Fe2SBr2 [P-1, No. 2] | ML-r2SCAN+rVV10 (remark: without LO-TO splitting) | maximum zone-center phonon frequency (no LO-TO splitting): 333 cm⁻¹
NdAgThTe4 [P2/m] | ML-r2SCAN+rVV10 | heat of formation: -1.20 eV atom⁻¹
Y3Pd12Bi [P4bm, No. 100] | ML-PBEsol | resistivity ρ at 300 K: 17.0 μΩ-cm
Al3La/Al2O3 | ML-r²SCAN (remark: a learned potential made the glass) | ideal work of separation with unrelaxed surfaces: 1.75 J m-2
amorphous aluminum silicon boron oxynitride (Si/(Al+Si+B) = 0.11, B/(Al+Si+B) = 0.06, N/(N+O) = 0.1) | ML-r²SCAN (remark: a learned potential made the glass) | static dielectric constant ε0: 8.0
IrTa(PO4)3(001) slab [P1, No. 1], from the bulk band edges | ML-HSE06 | IP: 8.94 eV
Ba2La2Nb15B27Rh9 [P3] | ML-r2SCAN, quasi-harmonic to first order | direction-averaged linear expansion coefficient αL(300 K) computed with the r2SCAN functional: 6.2 ppm/K
Pb (111)/anatase-structured TiO2 (001) interface | ML-r2SCAN+rVV10 (remark: this method failed a lab check) | W_sep: 0.51 J m-2
ScLaGe3O9 [Ibca], (012) surface | ML-r²SCAN | IP: 6.63 eV
Mn3SnBi2RuO10 [P1, No. 1] | ML-r2SCAN+U | average electron effective mass: 5.7 m₀
Ga3Cu/HfO2 | ML-r²SCAN (remark: a learned potential made the glass) | ideal work of separation with unrelaxed surfaces: 0.77 J m-2
Ag7PSe6 argyrodite, Se self-interstitial, at the chemical potential limit most favorable to the defect | ML-r2SCAN with HSE06 band edges (remark: further charges may be stable) | defect formation energy with EF halfway between the VBM and CBM: 1.02 eV